Rough figures, taken from calculations and perturbed at random.

The approximate r2SCAN+rVV10 data give the interface separation energy for MnGa(001) [P4/mmm] on an Y3Ge5(001) [Fdd2] substrate as 3.36 J/m2.
Based on approximate r²SCAN, the lowest obtained energy ΔE_min at 3.86 Å defect spacing and charge +2, measured from the closest-pair configuration for a Zr dopant on an Al site paired with a Cl dopant on an O site in sapphire (alumina) is estimated at about -0.3 eV.
Using approximate r²SCAN, we find that the upper bound to the energy barrier for 2D migration in the (0 1 0) plane for N diffusing interstitially in monoclinic HZO (Pc, ordered ferroelectric, q=-3) is about 1.68 eV.
The approximate HSE value of the pairing energy for As_N[0] + Cd_Ga[−] ⇌ (As_N–Cd_Ga)[−] (energy released on pairing) for a Cd dopant on a Ga site paired with an As dopant on a N site in wurtzite gallium nitride (remark: As_N–Cd_Ga can rearrange into a lower defect) is -0.1 eV.
Approximate LDA (VASP, on a learned potential's structure, mesh ang: 32) puts the E_seg per defect for the Rh Σ27(115) GB with P segregated to interstitial position 1 at about -1.73 eV.
Going by approximate r²SCAN, the interfacial segregation energy (Si bulk reference) for Se in place of Ge or Si at the interface of Ge on Si(110) (1.59×10¹⁴ per cm²) should be about -0.07 eV.
Question: For a Si dopant on a Zr site paired with a Sc dopant on a Zr site in m-zirconia, what is the pairing energy for Sc_Zr[−] + Si_Zr[+] ⇌ (Sc_Zr–Si_Zr)[0] (energy released on pairing) in approximate HSE? Answer: about 0.5 eV.
